film of crystalline TaTi on amorphous HfO2, interfacial oxygen 2 nm⁻²
functional: ML-r²SCAN
remark: a learned potential made the glass; this method failed a lab check
effective metal work function: 3.71 eV

SrMg on amorphous Al2O3
functional: ML-r²SCAN
remark: a learned potential made the glass; this method failed a lab check
effective metal work function: 3.27 eV